Crystal & Symmetry & Method & Estimated least direct gap with spin-orbit coupling [eV] \\
\hline
HClO3 & P2_12_12_1 & ML-GW (G₀W₀@r2SCAN) & 9.00 \\
LaPO4 & P21/c & ML-GW (G₀W₀@r2SCAN) & 8.49 \\
La2TcO5 & I4/m & ML-r²SCAN & 1.08 \\
In2SiGeSe2 & P-1 & ML-GW (G₀W₀@r2SCAN) & 1.10 \\